Estimated by a model fitted to DFT

formula  space group  system  theory  Eb for Li_Ga^+1 + Sn_In^+1 -> (Li_Ga-Sn_In)^+2 (energy released on pairing) [eV]
InGaZnO4  P2/m  Li on Ga's site next to Sn on In's site, an ordered alloy  ML-predicted HSE06  -0.16